C2 Ni5Ge3(100) on Amm2 KNbO3(100), fit 2 | ML-r²SCAN+rVV10 with HSE06 band edges (remark: this method failed a lab check) | n-type Schottky barrier 0.08 eV
6H-SiC(000-1)/CuAl2 interface | ML-r²SCAN with HSE06 band edges (remark: this method failed a lab check) | n-type Schottky barrier 2.12 eV
NaNGa2 (101) (Pnma) | ML-r²SCAN+rVV10 | surface energy γ 0.79 J/m²
NbB2 on 6H-SiC(0001) | ML-r²SCAN with HSE06 band edges (remark: this method failed a lab check) | n-type Schottky barrier 0.12 eV
Rh alloyed with Bi (T = 900 K) | ML-DFT (r2SCAN) | grain boundary segregation free energy -0.91 eV
interface of β-Al1.5Ga0.5O3 with β-Al0.75Ga1.25O3 on a (010) β-Ga2O3 substrate | an ML model of a dielectric-dependent hybrid + SOC (remark: this method failed a lab check) | CBO (β-Al0.75Ga1.25O3 relative to β-Al1.5Ga0.5O3) -0.69 eV
P63/mmc PtSn(10-10) on I4/mcm CuAl2(110) | ML-r²SCAN+rVV10 (remark: this method failed a lab check) | ideal work of separation 2.06 J/m²
NbC(100) (Fm-3m) deposited on GaN(11-20) (P6_3mc) | ML-r²SCAN+rVV10 with HSE06 band edges (remark: this method failed a lab check) | n-type Schottky barrier 1.07 eV